Ti4MnZn2AgTe6 (Cmm2) was studied in ML-r2SCAN, where its spin polarisation of current equals -45 %. Dy6MnTe2 (P-62m) was studied in ML-r2SCAN+rVV10 (remark: 4f moments left out), where its spin polarisation of current equals 14 %. Within ML-r2SCAN, HfNi6IrPd2 (P4/mmm) is found to have a spin polarisation of current of 24 %. Mn2RhPd9 intermetallic (P4/mmm) was studied in ML-r2SCAN, where its spin polarisation of current equals 36 %. Cu2Sn24Pd11Rh3 intermetallic (R-3m) was studied in ML-r2SCAN, where its spin polarisation of current equals 13 %. Ni4Ru5Ti intermetallic (P4/mmm) was studied in ML-r2SCAN, where its spin polarisation of current equals -2 %. MnCuAg intermetallic (I4mm) was studied in ML-r2SCAN, where its spin polarisation of current equals 56 %. CaTi2Ir2 intermetallic (P3m1) was studied in ML-r2SCAN+rVV10, where its spin polarisation of current equals 3 %. CuSbTe2Au (P4/mbm) was studied in ML-r2SCAN, where its spin polarisation of current equals 10 %. Pu2Mn2SiN5 (P-3m1) was studied in ML-r2SCAN, where its spin polarisation of current equals 89 %. Within ML-r2SCAN, Mg2Pt3Ir intermetallic (P63/mmc) is found to have a spin polarisation of current of 7 %. Within ML-r2SCAN, Rh2NbCo (Fm-3m) is found to have a spin polarisation of current of -23 %. Within ML-r2SCAN, Ni3ScPt intermetallic (P-1) is found to have a spin polarisation of current of 25 %. La2Fe3Co3Pt25 intermetallic (P3) was studied in ML-r2SCAN, where its spin polarisation of current equals 28 %. Within ML-r2SCAN+rVV10, MnCr2Se6 (C2/m) is found to have a spin polarisation of current of 14 %. Within ML-r2SCAN, Co4CuSb4Pt3 (P4/mmm) is found to have a spin polarisation of current of 41 %.